A fitted model's guesses for real and hypothetical materials.

I4/mmm MoSi2(001) on P63/mmc La(0001); ML-r2SCAN+rVV10; Φ(MoSi2) − Φ(La): 1.26 eV
P63/mcm Ti5Si3(10-10) on Pbcn Mo2C(101); ML-r2SCAN+rVV10; Φ(Ti5Si3) − Φ(Mo2C): -0.33 eV
P-3m1 PtSe2(0001) on Cmc21 MoP2(010); ML-r2SCAN+rVV10; Φ(PtSe2) − Φ(MoP2): -0.02 eV
LaRh2(111) covered by Mo(100); ML-r2SCAN+rVV10; Φ(Mo) − Φ(LaRh2): 0.86 eV
Na(100) covered by YH2(111), lattice match 4; ML-r2SCAN+rVV10; Φ(YH2) − Φ(Na): 0.18 eV
WC(10-10) covered by LaH2(111); ML-r2SCAN+rVV10; Φ(LaH2) − Φ(WC): -2.90 eV
TiGa3(112) covered by NiAl(110); ML-r2SCAN+rVV10; Φ(NiAl) − Φ(TiGa3): 0.67 eV
Fm-3m Ag(111) on I4/mmm NbGa3(112); ML-r2SCAN+rVV10; Φ(Ag) − Φ(NbGa3): 0.17 eV
Re(0001) covered by V2AlC(0001); ML-r2SCAN+rVV10; Φ(V2AlC) − Φ(Re): -0.13 eV
Ru(0001) covered by FePd(001); ML-r2SCAN+rVV10; Φ(FePd) − Φ(Ru): -0.68 eV
Pt3Te4(0001) covered by Pd3Sn(110); ML-r2SCAN+rVV10; Φ(Pd3Sn) − Φ(Pt3Te4): -0.37 eV
P-3m1 HfTe2(0001) on Fm-3m Cu(100); ML-r2SCAN+rVV10; Φ(HfTe2) − Φ(Cu): 0.23 eV
ZrB2(10-11) covered by Ni3S2(10-11); ML-r2SCAN+rVV10; Φ(Ni3S2) − Φ(ZrB2): 0.64 eV
RuAl(110) covered by Nb5Te4(110); ML-r2SCAN+rVV10; Φ(Nb5Te4) − Φ(RuAl): -0.87 eV
TiAlN2(001) [rock salt (100)] covered by PtSb(10-11); ML-r2SCAN+rVV10; Φ(PtSb) − Φ(TiAlN2): 3.17 eV
monoclinic MoO2(100) covered by Pt(100), lattice match 2; ML-r2SCAN+rVV10; Φ(Pt) − Φ(MoO2): 1.61 eV
LaPt2(111) covered by Ta2C(0001); ML-r2SCAN+rVV10; Φ(Ta2C) − Φ(LaPt2): 1.22 eV
Fm-3m VN(100) on I4/mmm ZrAl3(001); ML-r2SCAN+rVV10; Φ(VN) − Φ(ZrAl3): -0.50 eV
Fe3Si(110) covered by HoS(100); ML-r2SCAN+rVV10; Φ(HoS) − Φ(Fe3Si): -2.41 eV
NbRu(101) covered by monoclinic MoO2(010); ML-r2SCAN+rVV10; Φ(MoO2) − Φ(NbRu): 1.70 eV
Mn2Au(001) covered by Hf(0001); ML-r2SCAN+rVV10; Φ(Hf) − Φ(Mn2Au): 0.42 eV
Hf5Si3(10-10) covered by Na(110); ML-r2SCAN+rVV10; Φ(Na) − Φ(Hf5Si3): -1.09 eV
Ti(0001) covered by Li(110); ML-r2SCAN+rVV10; Φ(Li) − Φ(Ti): -1.45 eV
Nb3B4(001) covered by NiGe(001); ML-r2SCAN+rVV10; Φ(NiGe) − Φ(Nb3B4): 0.52 eV